Predictions of a model fitted to DFT for real and hypothetical materials (not calculations)

[ML-HSE06 + spin-orbit coupling] In0.25Ga0.75As0.25Sb0.75–In0.875Ga0.125P0.4375Sb0.5625 heterointerface, (001) orientation, at the in-plane lattice constant of InP (remark: this method failed a lab check): conduction band offset Ec(In0.875Ga0.125P0.4375Sb0.5625) − Ec(In0.25Ga0.75As0.25Sb0.75) = -0.15 eV
[ML-HSE06 + spin-orbit coupling] In0.4375Ga0.5625As–Zn0.75Cd0.25S0.1875Se0.125Te0.6875 heterointerface, (001) orientation, at the in-plane lattice constant of Zn0.75Cd0.25Te (remark: this method failed a lab check): conduction band offset Ec(Zn0.75Cd0.25S0.1875Se0.125Te0.6875) − Ec(In0.4375Ga0.5625As) = 0.93 eV
[ML-HSE06 + spin-orbit coupling] Si0.0625Ge0.9375–Si0.5Ge0.5 heterointerface, (110) orientation, at the in-plane lattice constant of Sn (remark: this method failed a lab check): conduction band offset Ec(Si0.5Ge0.5) − Ec(Si0.0625Ge0.9375) = 0.06 eV
[ML-HSE06 + spin-orbit coupling] In0.625Al0.375P–GaAs0.75Sb0.25 heterointerface, (001) orientation, at the in-plane lattice constant of ZnSe (remark: this method failed a lab check): conduction band offset Ec(GaAs0.75Sb0.25) − Ec(In0.625Al0.375P) = -0.25 eV
[ML-HSE06 + spin-orbit coupling] Al0.625Ga0.375As0.8125P0.1875–In0.4375Al0.125Ga0.4375P heterointerface, (001) orientation, at the in-plane lattice constant of GaAs (remark: this method failed a lab check): conduction band offset Ec(In0.4375Al0.125Ga0.4375P) − Ec(Al0.625Ga0.375As0.8125P0.1875) = 0.06 eV
[ML-HSE06 + spin-orbit coupling] CdS–In0.4375Al0.1875Ga0.375As0.375P0.625 heterointerface, (001) orientation, at the in-plane lattice constant of Zn0.625Cd0.375Se (remark: this method failed a lab check): conduction band offset Ec(In0.4375Al0.1875Ga0.375As0.375P0.625) − Ec(CdS) = 0.55 eV
[ML-HSE06 + spin-orbit coupling] In0.1875Al0.8125As–InP heterointerface, (110) orientation, at the in-plane lattice constant of GaAs (remark: this method failed a lab check): conduction band offset Ec(InP) − Ec(In0.1875Al0.8125As) = -0.25 eV
[ML-HSE06 + spin-orbit coupling] Zn0.625Cd0.375S0.5Se0.5–Al0.375Ga0.625Sb heterointerface, (001) orientation, at the in-plane lattice constant of In0.25Ga0.75As (remark: this method failed a lab check): conduction band offset Ec(Al0.375Ga0.625Sb) − Ec(Zn0.625Cd0.375S0.5Se0.5) = 0.49 eV
[ML-HSE06 + spin-orbit coupling] In0.125Ga0.875As–In0.4375Ga0.5625As heterointerface, (110) orientation, at the in-plane lattice constant of InP (remark: this method failed a lab check): conduction band offset Ec(In0.4375Ga0.5625As) − Ec(In0.125Ga0.875As) = 0.02 eV
[ML-HSE06 + spin-orbit coupling] In0.3125Ga0.6875As0.3125Sb0.6875–AlSb heterointerface, (001) orientation, at the in-plane lattice constant of In0.375Al0.625As (remark: this method failed a lab check): conduction band offset Ec(AlSb) − Ec(In0.3125Ga0.6875As0.3125Sb0.6875) = 0.24 eV
[ML-HSE06 + spin-orbit coupling] GaSb–In0.5Al0.5As heterointerface, (001) orientation, at the in-plane lattice constant of InAs (remark: this method failed a lab check): conduction band offset Ec(In0.5Al0.5As) − Ec(GaSb) = -0.33 eV
[ML-HSE06 + spin-orbit coupling] Si0.6875Ge0.3125/In0.375Ga0.625As0.25P0.75 on GaAs(001) (remark: this method failed a lab check): conduction band offset Ec(In0.375Ga0.625As0.25P0.75) − Ec(Si0.6875Ge0.3125) = 0.47 eV
[ML-HSE06 + spin-orbit coupling] Al0.375Ga0.625P0.5Sb0.5–Ge heterointerface, (001) orientation, at the in-plane lattice constant of GaAs (remark: this method failed a lab check): conduction band offset Ec(Ge) − Ec(Al0.375Ga0.625P0.5Sb0.5) = -0.14 eV
[ML-HSE06 + spin-orbit coupling] Hg0.0625Cd0.9375S/In0.0625Al0.8125Ga0.125As on Ge0.9Sn0.1(001) (remark: this method failed a lab check): conduction band offset Ec(In0.0625Al0.8125Ga0.125As) − Ec(Hg0.0625Cd0.9375S) = 0.93 eV
[ML-HSE06 + spin-orbit coupling] In0.3125Ga0.6875As–GaAs0.875Sb0.125 heterointerface, (001) orientation, at the in-plane lattice constant of Si0.75Ge0.25 (remark: this method failed a lab check): conduction band offset Ec(GaAs0.875Sb0.125) − Ec(In0.3125Ga0.6875As) = 0.27 eV
[ML-HSE06 + spin-orbit coupling] InP/Hg0.1875Zn0.8125Se0.875Te0.125 on AlAs(001) (remark: this method failed a lab check): conduction band offset Ec(Hg0.1875Zn0.8125Se0.875Te0.125) − Ec(InP) = -0.05 eV
[ML-HSE06 + spin-orbit coupling] InAs0.125P0.875/Al0.1875Ga0.8125Sb on GaAs(001) (remark: this method failed a lab check): conduction band offset Ec(Al0.1875Ga0.8125Sb) − Ec(InAs0.125P0.875) = 0.34 eV
[ML-HSE06 + spin-orbit coupling] Si0.625Ge0.375–Si0.46875Ge0.53125 heterointerface, (001) orientation, at the in-plane lattice constant of Ge (remark: this method failed a lab check): conduction band offset Ec(Si0.46875Ge0.53125) − Ec(Si0.625Ge0.375) = 0.15 eV
[ML-HSE06 + spin-orbit coupling] Al0.9375Ga0.0625Sb/Al0.5625Ga0.4375As0.125Sb0.875 on GaAs(001) (remark: this method failed a lab check): conduction band offset Ec(Al0.5625Ga0.4375As0.125Sb0.875) − Ec(Al0.9375Ga0.0625Sb) = 0.16 eV
[ML-HSE06 + spin-orbit coupling] Zn0.375Cd0.625S0.6875Te0.3125–Cd0.125Mg0.875S0.9375Se0.0625 heterointerface, (110) orientation, at the in-plane lattice constant of Ge (remark: this method failed a lab check): conduction band offset Ec(Cd0.125Mg0.875S0.9375Se0.0625) − Ec(Zn0.375Cd0.625S0.6875Te0.3125) = 0.77 eV
[ML-HSE06 + spin-orbit coupling] In0.1875Ga0.8125As/ZnSe on Si0.75Ge0.25(001) (remark: this method failed a lab check): conduction band offset Ec(ZnSe) − Ec(In0.1875Ga0.8125As) = 0.22 eV
[ML-HSE06 + spin-orbit coupling] ZnSe0.3125Te0.6875/Ge on Ge(110) (remark: this method failed a lab check): conduction band offset Ec(Ge) − Ec(ZnSe0.3125Te0.6875) = -0.36 eV
[ML-HSE06 + spin-orbit coupling] In0.625Ga0.375P–GaN heterointerface, (0001) orientation, at the in-plane lattice constant of AlN (remark: this method failed a lab check): conduction band offset Ec(GaN) − Ec(In0.625Ga0.375P) = 0.17 eV
[ML-HSE06 + spin-orbit coupling] GaAs0.5625Sb0.4375–In0.4375Al0.4375Ga0.125Sb heterointerface, (001) orientation, at the in-plane lattice constant of In0.9375Ga0.0625P (remark: this method failed a lab check): conduction band offset Ec(In0.4375Al0.4375Ga0.125Sb) − Ec(GaAs0.5625Sb0.4375) = 0.32 eV
[ML-HSE06 + spin-orbit coupling] In0.5Al0.3125Ga0.1875As–AlAs0.5625Sb0.4375 heterointerface, (110) orientation, at the in-plane lattice constant of Ge (remark: this method failed a lab check): conduction band offset Ec(AlAs0.5625Sb0.4375) − Ec(In0.5Al0.3125Ga0.1875As) = 0.01 eV
[ML-HSE06 + spin-orbit coupling] AlAs0.5P0.5–Si0.15625Ge0.84375 heterointerface, (001) orientation, at the in-plane lattice constant of Si0.75Ge0.25 (remark: this method failed a lab check): conduction band offset Ec(Si0.15625Ge0.84375) − Ec(AlAs0.5P0.5) = 0.33 eV
[ML-HSE06 + spin-orbit coupling] Si0.125Ge0.875–Si0.40625Ge0.59375 heterointerface, (001) orientation, at the in-plane lattice constant of Si0.25Ge0.75 (remark: this method failed a lab check): conduction band offset Ec(Si0.40625Ge0.59375) − Ec(Si0.125Ge0.875) = -0.23 eV
[ML-HSE06 + spin-orbit coupling] Si0.03125Ge0.875Sn0.09375/Si0.1875Ge0.8125 on Si0.3125Ge0.6875(110) (remark: this method failed a lab check): conduction band offset Ec(Si0.1875Ge0.8125) − Ec(Si0.03125Ge0.875Sn0.09375) = 0.19 eV
[ML-HSE06 + spin-orbit coupling] GaSb–Al0.5625Ga0.4375As0.5Sb0.5 heterointerface, (110) orientation, at the in-plane lattice constant of InAs (remark: this method failed a lab check): conduction band offset Ec(Al0.5625Ga0.4375As0.5Sb0.5) − Ec(GaSb) = -0.09 eV
[ML-HSE06 + spin-orbit coupling] Al0.125Ga0.875As0.375Sb0.625–Si0.59375Ge0.40625 heterointerface, (110) orientation, at the in-plane lattice constant of Ge (remark: this method failed a lab check): conduction band offset Ec(Si0.59375Ge0.40625) − Ec(Al0.125Ga0.875As0.375Sb0.625) = -0.13 eV
[ML-HSE06 + spin-orbit coupling] Zn0.625Cd0.375S0.625Se0.375–Hg0.3125Zn0.6875Se heterointerface, (001) orientation, at the in-plane lattice constant of GaAs0.8125Sb0.1875 (remark: this method failed a lab check): conduction band offset Ec(Hg0.3125Zn0.6875Se) − Ec(Zn0.625Cd0.375S0.625Se0.375) = -0.49 eV
[ML-HSE06 + spin-orbit coupling] In0.75Ga0.25As0.3125P0.6875/Al0.375Ga0.625As0.375Sb0.625 on GaAs(001) (remark: this method failed a lab check): conduction band offset Ec(Al0.375Ga0.625As0.375Sb0.625) − Ec(In0.75Ga0.25As0.3125P0.6875) = 0.48 eV